Within ML-r²SCAN+U, Al3FeCu2SnO9 (space group P-1, No. 2) is found to have a hole effective mass of 11.4 m₀.
ZnSbO3F (space group Cm, No. 8) was studied in ML-r²SCAN, where its hole effective mass equals 2.79 m₀.
Sr3SiO5 (space group P6_3mc, No. 186) was studied in ML-r²SCAN, where its hole effective mass equals 1.84 m₀.
Within ML-r²SCAN+rVV10, Y2ZrS5 (space group P4_122, No. 91) is found to have a hole effective mass of 1.02 m₀.
Within ML-r²SCAN, Sr3O2(NO4) (space group Cmc2_1, No. 36) is found to have a hole effective mass of 3.6 m₀.
Within ML-r²SCAN+rVV10, K2PuSbS4 (space group P2/m) is found to have a hole effective mass of 2.95 m₀.
Within ML-r²SCAN+rVV10, RbAuPuS3 (space group Cmcm, No. 63) is found to have a hole effective mass of 1.77 m₀.
Within ML-r²SCAN+U, C12H17ClO3 (space group P-1, No. 2) is found to have a hole effective mass of 12.4 m₀.
Rb3BiFe2O6 (space group P-3m1, No. 164) was studied in ML-r²SCAN, where its hole effective mass equals 2.89 m₀.
RuSiO4 (space group I4_1md, No. 109) was studied in ML-r²SCAN, where its hole effective mass equals 1.73 m₀.
Within ML-r²SCAN+rVV10, C18H15ClO2 (space group P-1) is found to have a hole effective mass of 9.8 m₀.
Within ML-r²SCAN+U, CsPu2F7 (space group Cmmm, No. 65) is found to have a hole effective mass of 42 m₀.
Within ML-r²SCAN+rVV10, HgSb2F12 (space group R-3, No. 148) is found to have a hole effective mass of 13.7 m₀.
SnCl2·2H2O (space group P2_1/c, No. 14) was studied in ML-r²SCAN+rVV10, where its hole effective mass equals 2.55 m₀.
Within ML-r²SCAN+rVV10, CsTaWN4 (space group P31m, No. 157) is found to have a hole effective mass of 1.19 m₀.
Within ML-r²SCAN, Lu3NpGa6Os2O18 (space group P1, No. 1) is found to have a hole effective mass of 11.7 m₀.
ordered Mg2.5Zn0.5Sb2 (space group I2_12_12_1, No. 24) was studied in ML-r²SCAN+rVV10, where its hole effective mass equals 0.42 m₀.
CsRbRe2Br4Cl4 (space group C2/c, No. 15) was studied in ML-r²SCAN+U, where its hole effective mass equals 12.6 m₀.
Within ML-r²SCAN, Mg2AgWO6 (space group P1, No. 1) is found to have a hole effective mass of 4.1 m₀.
AlGeH3CO3 (space group R-3, No. 148) was studied in ML-r²SCAN, where its hole effective mass equals 6.1 m₀.
Within ML-r²SCAN, Mg3Ga4B2C6 (space group I4_1/amd, No. 141) is found to have a hole effective mass of 0.82 m₀.
CdGa2S4 (space group I-4, No. 82) was studied in ML-r²SCAN, where its hole effective mass equals 1.41 m₀.
Within ML-HSE06+SOC, Be2Cu4SiSn3Te8Se2 (space group P1) is found to have a hole effective mass of 0.319 m₀.
Within ML-r²SCAN, SrLa5BiS7 (space group P1, No. 1) is found to have a hole effective mass of 0.95 m₀.